These calculated values have been blurred a little, so none is exact

wurtzite aluminum nitride (space group P6_3mc, hexagonal), pair made of N-site C and Al-site Ge by approximate DFT-HSE06 => association energy for C_N^{1-} + Ge_Al^{1+} → (C_N–Ge_Al)^{0} (energy released on pairing) 1.21 eV
beta-Ga2O3 (space group C2/m), Ca on Ga's site next to Mg on Ga's site by approximate DFT-HSE06 => association energy for Ca_Ga^{1-} + Mg_Ga^{0} → (Ca_Ga–Mg_Ga)^{1-} (energy released on pairing) -0.46 eV
monoclinic hafnia, pair made of Hf-site Sc and the Li interstitial by approximate DFT-HSE06 => association energy for neutral defects (energy released on pairing) 5.48 eV
monoclinic HZO (HfZrO4) (space group Pc, monoclinic), pair made of Zr-site La and Hf-site Ti, an ordered alloy by approximate DFT-HSE06 => trap level E_t − E_v (0/1−) 0.3 eV